Machine-learning estimates, not calculations

With ML-estimated r2SCAN+rVV10, we obtain for the Si (111)/LiH (100) interface a work of separation per unit area of 0.89 J/m2. Calculations on the LaSe (100)/YCo<sub>5</sub> (0001) interface with ML-estimated r2SCAN+rVV10 yield a work of separation per unit area of 2.61 J/m2. Calculations on the WN (10-10)/ZnIn<sub>2</sub>Te<sub>4</sub> (001) interface with ML-estimated r2SCAN+rVV10 (remark: this method failed a lab check: work of separation) yield a work of separation per unit area of 0.42 J/m2. With ML-estimated r2SCAN+rVV10, we obtain for the ScGe<sub>2</sub> (010)/Rb<sub>2</sub>S<sub>3</sub> (010) interface (remark: this method failed a lab check: work of separation) a work of separation per unit area of 2.01 J/m2. Calculations on I41/amd YSi2(001) on Pm-3m MgAu(100) with ML-estimated r2SCAN+rVV10 yield a work of separation per unit area of 2.37 J/m2. With ML-estimated r2SCAN+rVV10, we obtain for the Ta<sub>2</sub>Ni (110)/AgYTe<sub>2</sub> (101) interface (remark: this method failed a lab check: work of separation) a work of separation per unit area of 2.31 J/m2. With ML-estimated r2SCAN+rVV10, we obtain for Pm-3n Cr3Si(100) on Pm-3m YPd3(100) a work of separation per unit area of 3.78 J/m2. Calculations on the NiAl (111)/ScNi<sub>2</sub> (111) interface with ML-estimated r2SCAN+rVV10 yield a work of separation per unit area of 3.75 J/m2.